These notes report only estimates from a machine-learned model of what the named methods would give, not calculations or measurements. Some random noise has been added.

Note on the Ag interstitial located at the SiGe(001)/amorphous Hf0.9Si0.1O1.45N0.36 boundary (remark: an idealized interface; a learned potential made the glass): bulk-to-interface transfer energy (dopant energy at the best interface site minus that in the semiconductor) with ML-estimated r2SCAN is -1.8 eV.
This section concerns C49-TiSi2 (C49) on Ge(001) with substitutional Ga on the Ge site at the interface (remark: an idealized interface), whose segregation energy (best interface site versus semiconductor bulk, negative values favour pile-up) in ML-estimated r2SCAN is -0.54 eV.
The ML-estimated HSE06 functional places the binding energy for the Ta-on-Ge substitution directly beside In occupying one Ge site in Ge (Fd-3m) (remark: all defects neutral) at 0.5 eV.
Here the complex binding energy (sum of the two neutral formation energies minus that of the neutral pair) for Fe at an interstitial site directly beside the Cr_i defect in Ge (Fd-3m) is given by ML-estimated HSE06 as 1.9 eV.
Note that the ML-estimated r2SCAN relaxed work of separation (impurity left on the energetically preferred surface) for a layer of TiN(001) on a substrate of NiGe(210) (MnP structure) with O impurities at 1.1e15 cm⁻² sandwiched between them (remark: not checked against measurements) is 1.15 J/m2.
The ML-estimated r2SCAN number for the interfacial work of separation (both surfaces relaxed, impurity retained by the one that binds it more strongly) of the interface between Ag(001) and SnO2(101) (rutile structure) containing an amount of F equivalent to 0.40 ML (remark: not checked against measurements) is about 1.3 J/m2.
[ML-estimated r2SCAN+rVV10] The work of adhesion (energy per area to part the interface into relaxed surfaces, leaving the impurity where the energy is lower) for the TiAl(101)/TaN-ended Ta2N(11-21) (ε-Fe2N structure) junction incorporating 8.8 atoms/nm² of Al (remark: this method has passed no lab check, and failed one on pairs that react) is 3.17 J/m2.
For an interstitial Li atom in the interfacial region of amorphous Lu2O3/Ge(001) (remark: an idealized interface; a learned potential made the glass), ML-estimated r2SCAN gives the interfacial segregation energy as -1.7 eV.
The entry for substitutional Ga on the Si site at the junction of BaGe6 (relaxed from COD 4341768) and Si(110) (remark: an idealized interface) records the ML-estimated r2SCAN interfacial segregation energy as about -0.6 eV.
System: Sb on a host lattice site at the amorphous Hf0.9Si0.1O1.45N0.36/SiGe(001) interface (remark: an idealized interface; a learned potential made the glass); functional: ML-estimated r2SCAN; bulk-to-interface segregation energy: -0.4 eV.
Using ML-estimated r2SCAN, we find that the segregation energy (dopant energy at the best interface site minus that inside the semiconductor) for interstitial Ti at the buried interface of Rh2Ge (Co2Si type)-covered SiGe(001) (remark: an idealized interface) is -1.88 eV.
The value we adopt for the ML-estimated r2SCAN work of adhesion (energy per area to part the interface into relaxed surfaces, leaving the impurity where the energy is lower) of Pb(001) on Si-ended A15-type Mo3Si(110) with 4.5e14 Si atoms per square centimetre where the two meet (remark: not checked against measurements) is 0.81 J/m².
